Machine-learning estimates, not calculations

estimated r2SCAN+rVV10 gives NdHg(110) (Pm-3m) on AuSn(10-11) (P6_3/mmc) a work of separation of 1.92 J/m². estimated r2SCAN+rVV10 predicts that Rh(001) on YB2(10−11) (aluminium diboride structure) (remark: this method has passed no lab check, and failed one on pairs that react) has a work of separation of 4.44 J/m². estimated r2SCAN+rVV10 gives ScAl3(110) (Pm-3m) on BaTiO3(010) (Amm2) (remark: this method failed a lab check: work of separation) a work of separation of 1.9 J/m². estimated r2SCAN+rVV10 predicts that NbIr(101) (P4/mmm) on YPt3(100) (Pm-3m) has a work of separation of 4.75 J/m². estimated r2SCAN+rVV10 gives P42/nmc Nb4O5(201) on I41/amd YPO4(100) (remark: this method failed a lab check: work of separation) a work of separation of 1.47 J/m². estimated r2SCAN+rVV10 predicts that Mo3Te4(01-12) (R-3) on PtTe2(0001) (P-3m1) has a work of separation of 0.28 J/m². estimated r2SCAN+rVV10 predicts that Au(110) (Fm-3m) on LaPd3(100) (Pm-3m) has a work of separation of 2.99 J/m². estimated r2SCAN+rVV10 gives Cr(110) on MoSi2(101) (molybdenum disilicide structure) (remark: this method has passed no lab check, and failed one on pairs that react) a work of separation of 4.1 J/m².